A fitted model's guesses for materials that may not exist (not calculations).

At the ML-r2SCAN level, melt-quenched amorphous silicon titanium oxide (Si0.81Ti0.19O2) (remark: a learned potential made the glass) shows an energy of formation of -2.94 eV per atom.

At the ML-r2SCAN level, orthorhombic MgNi2O5 (#63) shows a K_0 of 90 GPa.

According to ML-r2SCAN+rVV10, melt-quenched amorphous BaGeTeOx (Ba:Ge:Te = 63:25:12) (remark: a learned potential made the glass) has a ρ of 5.32 g/cm^3.

At the ML-GW (G₀W₀@r2SCAN) level, monoclinic ZrMg16Ti7O32 (#12) shows a predicted band gap of 5.58 eV.

According to ML-r2SCAN, the neutral Hf vacancy in orthorhombic Hf3Zr3TiRu9C16 (#36) (Hf-rich) has an E_form of 5.45 eV.

According to ML-HSE06, orthorhombic CoTa2Se5 (#63) has a predicted band gap of 0.00 eV.

At the ML-r2SCAN level, trigonal Ba2Ca3Si (#164) shows an unscreened plasma frequency of 1.25 eV.

At the ML model of a learned potential level, melt-quenched amorphous SiYMgOx (Si:Y:Mg = 65:22:13) shows a ρ of 3.00 g/cm^3.